{"compound": "CaPtZn2Sn", "space_group": "I4mm", "method": "ML-DFT (r2SCAN)", "shear-wave speed c_s [km s⁻¹]": 1.52}
{"compound": "Y2Zn3Sn3", "space_group": "Pmmm", "method": "ML-DFT (r2SCAN)", "shear-wave speed c_s [km s⁻¹]": 2.16}
{"compound": "GaAg2Sn12Pd4Rh2", "space_group": "R-3m", "method": "ML-DFT (r2SCAN)", "shear-wave speed c_s [km s⁻¹]": 1.78}
{"compound": "MoI₂O₆", "space_group": "C2/c, no. 15", "method": "ML-r²SCAN+rVV10", "shear-wave speed c_s [km s⁻¹]": 2.11}
{"compound": "Ta₂CaNa₂O₇", "space_group": "I4/mmm, no. 139", "method": "ML-DFT (r2SCAN)", "shear-wave speed c_s [km s⁻¹]": 3.38}
{"compound": "CrMg₃N₃", "space_group": "P6₃/mmc, no. 194", "method": "ML-DFT (r2SCAN)", "shear-wave speed c_s [km s⁻¹]": 4.57}
{"compound": "SnInMgSc", "space_group": "Pmmm, no. 47", "method": "ML-DFT (r2SCAN)", "shear-wave speed c_s [km s⁻¹]": 2.35}
{"compound": "CoGeRuS₆", "space_group": "P3̄1c, no. 163", "method": "ML-r²SCAN+U", "shear-wave speed c_s [km s⁻¹]": 3.53}
{"compound": "BaSr7Sn8Pd8", "space_group": "P1", "method": "ML-DFT (r2SCAN)", "shear-wave speed c_s [km s⁻¹]": 1.77}
{"compound": "La4ScCu3", "space_group": "I4/mmm", "method": "ML-DFT (r2SCAN)", "shear-wave speed c_s [km s⁻¹]": 1.73}
{"compound": "ytterbium digermanide (YbGe₂)", "space_group": "P6₃/mmc, no. 194", "method": "ML-DFT (r2SCAN)", "shear-wave speed c_s [km s⁻¹]": 1.91}
{"compound": "PtNi₂V", "space_group": "Cmcm, no. 63", "method": "ML-DFT (r2SCAN)", "shear-wave speed c_s [km s⁻¹]": 2.77}
{"compound": "CaTbMn2S5", "space_group": "P4/nmm", "method": "ML-r²SCAN+U", "shear-wave speed c_s [km s⁻¹]": 2.61}
{"compound": "Sn₅MgCa₃", "space_group": "P6̄2m, no. 189", "method": "ML-DFT (r2SCAN)", "shear-wave speed c_s [km s⁻¹]": 1.47}
{"compound": "LiC₄O₂N₂H₃S", "space_group": "C2/m, no. 12", "method": "ML-DFT (r2SCAN)", "shear-wave speed c_s [km s⁻¹]": 2.28}
{"compound": "PtV₂C", "space_group": "R3̄m, no. 166", "method": "ML-DFT (r2SCAN)", "shear-wave speed c_s [km s⁻¹]": 3.40}
{"compound": "Hf3CaRu4", "space_group": "R-3m", "method": "ML-DFT (r2SCAN)", "shear-wave speed c_s [km s⁻¹]": 2.64}
{"compound": "W₅SiB₁₈", "space_group": "P31m, no. 157", "method": "ML-DFT (r2SCAN)", "shear-wave speed c_s [km s⁻¹]": 4.92}
{"compound": "ReMoRbO₇", "space_group": "Cmc2₁, no. 36", "method": "ML-r²SCAN+U", "shear-wave speed c_s [km s⁻¹]": 1.97}
{"compound": "BiAu₄Ag", "space_group": "P6/mmm, no. 191", "method": "ML-DFT (r2SCAN)", "shear-wave speed c_s [km s⁻¹]": 1.033}
{"compound": "Au₃Ba", "space_group": "P6₃/mmc, no. 194", "method": "ML-DFT (r2SCAN)", "shear-wave speed c_s [km s⁻¹]": 1.25}
{"compound": "ordered ErWBr₀.₅Cl₀.₅O₄", "space_group": "P1̄, no. 2", "method": "ML-DFT (r2SCAN)", "shear-wave speed c_s [km s⁻¹]": 2.03}
{"compound": "K3AgF4", "space_group": "I4/mmm", "method": "ML-DFT (r2SCAN)", "shear-wave speed c_s [km s⁻¹]": 2.11}
{"compound": "C₁₂H₁₀Cl₂S₄Co", "space_group": "C2/c, no. 15", "method": "ML-r²SCAN+rVV10", "shear-wave speed c_s [km s⁻¹]": 1.88}